Calculated results with some random noise added

- HfZrO4 (space group Pc), H_i defect in the first coordination shell of Mg substituting for Hf, an ordered alloy: approximate HSE06 (remark: the host may rearrange around Mg_Hf–H_i(+1); the host may rearrange around Mg_Hf(0)) energy gain upon Mg_Hf(0) + H_i(+1) → Mg_Hf–H_i(+1) 0.93 eV
- wurtzite AlN (space group P63mc), Sc on Al's site next to Sc on Al's site: approximate HSE06 binding energy (positive if they attract) (Sc_Al(0) + Sc_Al(0) + e⁻ → Sc_Al–Sc_Al(-1)) 0.27 eV
- 4H-SiC, V_Si vacancy beside P replacing a C atom: approximate HSE06 (remark: P_C–v_Si(0) can rearrange into a lower defect; P_C–v_Si can rearrange into a lower defect; v_Si can rearrange into a lower defect) association energy for P_C(+1) + v_Si(-1) → P_C–v_Si(0) 2.52 eV
- m-ZrO2, 1NN complex of a single Ti atom replacing Zr with one Ga atom in place of a host Zr atom: approximate HSE06 (remark: the host may rearrange around Ga_Zr–Ti_Zr(+2); the host may rearrange around Ga_Zr(+1)) pair binding energy (Ga_Zr(+1) + Ti_Zr(+1) → Ga_Zr–Ti_Zr(+2)) 0.52 eV
- bulk 2H-WS2, Nb_W-V_W pair: approximate HSE06 (remark: Nb_W–v_W(-3) may not be converged) energy released by the reaction Nb_W(-1) + v_W(-2) → Nb_W–v_W(-3) -0.79 eV
- silicon, nearest-neighbour configuration of interstitial C and one Ge atom in place of a host Si atom: approximate HSE06 energy gain upon Ge_Si(0) + C_i(0) → Ge_Si–C_i(0) 0.2 eV
- α-quartz SiO2, complex of an extra Na atom between lattice sites and one Ge atom in place of a host Si atom at nearest-neighbour separation: approximate HSE06 binding energy of the neutral pair 2.18 eV
- α-Al2O3, oxygen interstitial beside silicon in place of one aluminum atom: approximate HSE06 binding energy of the pair in charge state +1 0.54 eV
- β-Ga2O3 (space group C2/m), first-neighbour pair formed by substitutional Sn on the Ga site and one Ca atom in place of a host Ga atom: approximate HSE06 binding energy for Ca_Ga(0) + Sn_Ga(+1) → Ca_Ga–Sn_Ga(+1) 0.33 eV
- baddeleyite-type HfO2, N interstitial beside a Nb atom occupying a Hf site: approximate HSE06 (remark: Nb_Hf–N_i can rearrange into a lower defect; N_i can rearrange into a lower defect) complex binding energy, Nb_Hf(+1) + N_i(+1) → Nb_Hf–N_i(+2) -0.23 eV
- bulk 2H-MoS2, nearest-neighbor pair of a missing S atom and an O_S substitution: approximate HSE06 charge-neutral pair binding energy -0.02 eV
- C (space group Fd-3m), Ge on C's site next to Ge on C's site: approximate HSE06 complex binding energy, Ge_C(0) + Ge_C(0) → Ge_C–Ge_C(0) -2.91 eV